Approximate values from a learned model for materials that may not exist:

1. a-HfSiO₄ covered by GaPt: ML-r2SCAN (remark: a learned potential made the glass; this method failed a lab check) effective work function 4.50 eV
2. Sn₂Mg [Immm]: ML-r2SCAN shear modulus 12.7 GPa
3. Mo₆ThSe₂S₆ [R3̄]: ML-r2SCAN and r2SCAN+rVV10 static dielectric constant 22.7
4. LiB [R-3m], B and Li on each other's sites, charge: 0: ML-r2SCAN energy to exchange two nearby atoms 4.29 eV